amorphous K–In–Sn–Ga–O (42.7 at.% K, 6.2 at.% In, 4.5 at.% Sn, 2.8 at.% Ga and 43.8 at.% O) | ML-r2SCAN+rVV10 (remark: a learned potential made the glass) | mean cation coordination number 5.23
amorphous Si53P47 oxide | ML-r2SCAN+rVV10 (remark: a learned potential made the glass) | mean cation coordination number 4.07
amorphous Ti–Al–O (23.3 at.% Ti, 12 at.% Al and 64.7 at.% O) | ML-r2SCAN+rVV10 (remark: a learned potential made the glass) | mean cation coordination number 5.33
amorphous Sn–In–Si–O (28.5 at.% Sn, 3.4 at.% In, 2 at.% Si and 66.1 at.% O) | ML-r2SCAN+rVV10 (remark: a learned potential made the glass) | mean cation coordination number 5.77